Estimates for ideal, clean interfaces

surrogate r²SCAN+rVV10 run on Im-3m V(110) on Pbcn AlTaO4(010) (remark: this method failed a lab check: work of separation) finished: interfacial work of separation = 2.3 J/m^2
surrogate r²SCAN+rVV10 run on nickel disilicide (111) with a ditantalum nitride (0001) overlayer finished: interfacial work of separation = 4.1 J/m^2
surrogate r²SCAN+rVV10 run on rubidium hexachloroplatinate (110) with a gold(110) overlayer (remark: this method failed a lab check: work of separation) finished: interfacial work of separation = 0.4 J/m^2
surrogate r²SCAN+rVV10 run on thulium(10-10) with a platinum manganese (001) overlayer finished: interfacial work of separation = 3.3 J/m^2
surrogate r²SCAN+rVV10 run on barium aluminate (0001) with a tantalum(110) overlayer (remark: this method failed a lab check: work of separation) finished: interfacial work of separation = 1.7 J/m^2
surrogate r²SCAN+rVV10 run on CZTS(001) with a barium oxide (100) overlayer finished: interfacial work of separation = 1.2 J/m^2
surrogate r²SCAN+rVV10 run on hexagonal cadmium selenide (10-10) with a gold(100) overlayer (remark: this method failed a lab check: work of separation) finished: interfacial work of separation = 1 J/m^2
surrogate r²SCAN+rVV10 run on Pm-3m BaMoO3(110) on P-4m2 InGaP2(112) [zincblende (110)] (remark: this method failed a lab check: work of separation) finished: interfacial work of separation = 1.2 J/m^2
surrogate r²SCAN+rVV10 run on P63/mmc Zr2InN(0001) on Pm-3m MgAg(100) finished: interfacial work of separation = 2.7 J/m^2
surrogate r²SCAN+rVV10 run on HfRu(110) with a NdPt2(110) overlayer finished: interfacial work of separation = 3.7 J/m^2
surrogate r²SCAN+rVV10 run on trigonal germanium dioxide (10-10) with an YPd3(111) overlayer (remark: this method failed a lab check: work of separation) finished: interfacial work of separation = 3.1 J/m^2
surrogate r²SCAN+rVV10 run on Pd3B(110) with a titanium monosilicide (001) overlayer finished: interfacial work of separation = 3.2 J/m^2